Machine-learning estimates, not calculations

- fluorite CaF2, Al_Ca substitutional defect next to Na at a site normally held by Ca: ML-HSE06 pair binding energy at total charge +1 0.41 eV